Surrogate-model predictions

surrogate HSE06 predicts that the Al_W-Ba_W pair in 2H-WSe2 (P63/mmc) (remark: shallow levels aren't counted) has a charge transition level (-1/-2) below the conduction band minimum of 0.66 eV.
ML-estimated HSE06 gives a complex of Si substituting for O and a V_O vacancy in monoclinic ZrO2 a defect-pair binding energy for Si_O(0) + v_O(+2) → Si_O–v_O(+2) of 1.32 eV.